Estimated by a model fitted to DFT

ML-estimated r2SCAN+rVV10 predicts that Pm-3m VRh3(110) on I-4 Cu2ZnSnS4(100) (remark: this method failed a lab check: work of separation) has an ideal work of separation (W_sep) of 2.67 J/m².
ML-estimated r2SCAN+rVV10 gives Yb(100) on a hexagonal GaN(10-10) substrate (remark: this method failed a lab check: work of separation) an ideal work of separation (W_sep) of 1.92 J/m².
ML-estimated r2SCAN+rVV10 predicts that WSi2(110) on a TaB2(10-11) substrate has an ideal work of separation (W_sep) of 3.14 J/m².
ML-estimated r2SCAN+rVV10 predicts that Ca2Si(100) on a HfS3(001) substrate has an ideal work of separation (W_sep) of 1.16 J/m².